Machine-learning estimates, not calculations

At the surrogate DFT-HSE06 level, Feᵢ-P(Hf) in orthorhombic HfO₂ in Pca2₁, #29 (remark: shallow levels aren't counted) shows a transition level above valence band (-3/-4) of 5.62 eV.